Approximate values: calculated results with some random noise added.

With the approximate DFT-r2SCAN functional, the vacancy formation energy E_f for vacancy-mediated magnesium diffusion on the copper sublattice in Cu works out to 1.08 eV.
Density functional theory with approximate DFT-r2SCAN puts the vacancy formation energy E_f for vacancy-mediated vanadium diffusion on the rhodium sublattice in Rh at about 1.88 eV.
For Mo migration by the vacancy mechanism in Nb (Im-3m, bcc, on Nb's site, paired with a vacancy of Nb), we find the approximate DFT-r2SCAN vacancy formation energy E_f to be about 2.87 eV.
The approximate DFT-r2SCAN data give the vacancy formation energy E_f for vacancy-mediated copper diffusion on the iridium sublattice in Ir as about 1.46 eV.
Note on vacancy-mediated palladium diffusion on the tantalum sublattice in Ta (#229, bcc): vacancy formation energy E_f with approximate DFT-r2SCAN is 3.29 eV.
For vacancy-mediated platinum diffusion on the silver sublattice in Ag, the vacancy formation energy E_f expected from approximate DFT-r2SCAN is about 1.0 eV.
